Estimates from a network trained on simulations for real and hypothetical materials:

ML-r2SCAN with hybrid band edges predicts that amorphous Zn0.6Ta0.4O1.6 on 4H-SiC (remark: a learned potential made the glass; this method failed a lab check) has a CBO (Zn₀.₆Ta₀.₄O₁.₆ relative to 4H-SiC) of 0.04 eV.